Wherever a method is named below, the value is a machine-learned estimate of what it would give, not a calculation or measurement. Some random noise has been added.

This section concerns manganese occupying one W site adjacent to an added molybdenum atom on top of the layer in single-layer WSe$_2$, whose defect binding energy (pair and separate parts all uncharged, positive means bound) in estimated HSE06 hybrid DFT is about 3.0 eV.
Density functional theory with estimated HSE06 hybrid DFT puts the association energy (energy released on pairing) for neutral pair from neutral constituents for a nearest-neighbor V_O–Liᵢ pair in α-SnO (P4/nmm) at 0.8 eV.
Q: What is the estimated HSE06 hybrid DFT E$_{b}$ for neutral defects (positive = bound) for a Bi–Se defect pair ($\mathrm{Bi_{O}}$–$\mathrm{Se_{O}}$) in ferroelectric orthorhombic HfO$_{2}$? A: 0.63 eV.
For a system consisting of As_O–Te_O in anatase (titania), the estimated HSE06 hybrid DFT binding energy (positive if they attract) (between neutral defects) is 1.6 eV.
The estimated HSE06 hybrid DFT number for the pairing energy for neutral pair from neutral constituents (energy released on pairing) of the Va(Si)–Re(Si) pair in beta-silicon nitride is about 4.3 eV.
In estimated HSE06 hybrid DFT, the pairing energy (energy released on pairing) for neutral pair from neutral constituents associated with the Na-Sb pair (Na_i–Sb_As) in zinc-blende boron arsenide is 0.79 eV.
With estimated HSE06 hybrid DFT, the binding energy of the complex for neutral pair from neutral constituents (positive if bound) for a hydrogen substitutional on sulfur paired with interstitial aluminum (H_S–Alᵢ) in 2H-tungsten disulfide is 1.4 eV.
Within the estimated HSE06 hybrid DFT approximation, the binding energy for neutral pair from neutral constituents (energy released on pairing) for the Cu_i-F_O complex in anatase TiO2 (#141) takes the value -0.20 eV.
With estimated HSE06 hybrid DFT, the neutral-pair binding energy (positive when the pair is more stable than its separate neutral parts) for a vacancy on the Mo sublattice in the first coordination shell of substitutional nitrogen on the Se site in single-layer MoSe$_2$ is 0.7 eV.
